A fitted model's guesses for materials that may not exist

Calculations on ZrSc2 [Fd-3m] with ML-r2SCAN yield a phonon cutoff frequency of 242 cm^-1.

With ML-r2SCAN, we obtain for Zr2AlSn [P21/m] a phonon cutoff frequency of 347 cm^-1.

With ML-r2SCAN+rVV10, we obtain for sodium magnesium gallium sulfide (NaMg2GaS4) [I-42m] a phonon cutoff frequency of 423 cm^-1.

With ML-r2SCAN+rVV10, we obtain for F1 O1 Yb1 [P1] a phonon cutoff frequency of 625 cm^-1.

Calculations on Al2 Cr1 Fe1 Ir1 Mn1 [Fd-3m] with ML-r2SCAN yield a phonon cutoff frequency of 384 cm^-1.

With ML-r2SCAN, we obtain for BaCuW3 intermetallic [I4mm] a phonon cutoff frequency of 227 cm^-1.

With ML-r2SCAN+rVV10, we obtain for silver copper tantalum selenide (AgCu2TaSe4) [P-42m] a phonon cutoff frequency of 278 cm^-1.

With ML-r2SCAN, we obtain for vanadium selenide (V6Se) [P-1] a phonon cutoff frequency of 343 cm^-1.